A fitted model's guesses for possibly hypothetical materials (not first-principles results):

1. Pd₇MgSb₂ (I4/mmm): ML-r2SCAN meta-GGA DOS at the Fermi level (SOC included) 0.33 per eV per atom
2. Cs₂Sc₂Y₂O₇ (Cmce): ML-r²SCAN shifted to the HSE06 gap long-wavelength index of refraction 1.9